Estimates for ideal, clean interfaces

formula, functional, remark, work of separation [J/m²]
P6/mmm VB2(10-12) on R-3c InF3(01-12), estimated r²SCAN+rVV10, this method failed a lab check: work of separation, 2
P-62m Pt2Ge(11-21) on Fm-3m Co(100), estimated r²SCAN+rVV10, -, 3.6
CuMnAs(001)/HfRu(111), estimated r²SCAN+rVV10, -, 3.8
P63/mmc Re(10-11) on P-3m1 HfS2(0001), estimated r²SCAN+rVV10, this method failed a lab check: work of separation, 1.3
Pnnm RuAs2(010) on Pm-3m BaZrO3(110), estimated r²SCAN+rVV10, -, 0.8
TaN(112̄0) [P6̄m2]/β-W(100), estimated r²SCAN+rVV10, -, 5.3
Pt₂Si(101)/PbTe(111), estimated r²SCAN+rVV10, this method failed a lab check: work of separation, 1.1
LaPd₃(111)/InP(110), estimated r²SCAN+rVV10, this method failed a lab check: work of separation, 1.7
V₃Sn(100)/MgS(100), estimated r²SCAN+rVV10, this method failed a lab check: work of separation, 1.1
Li(110)/BaMoO₃(100), estimated r²SCAN+rVV10, -, 1.9
Cs₂ZrCl₆(111)/cubic HfO₂(111), estimated r²SCAN+rVV10, -, 0.4
Hf₂Si(001)/RbCl(100), estimated r²SCAN+rVV10, this method failed a lab check: work of separation, 0.5
TaMoN(001)/Si₃Ge(112) [diamond structure (110)], estimated r²SCAN+rVV10, this method failed a lab check: work of separation, 1.9
TaMoN(001)/FeCo(110), estimated r²SCAN+rVV10, -, 2.4
Ag(111)/LiI(111), estimated r²SCAN+rVV10, this method failed a lab check: work of separation, 0.4
Ir(111) on MoO2(100) (tugarinovite structure), estimated r²SCAN+rVV10, "this method has passed no lab check, and failed one on pairs that react", 1.8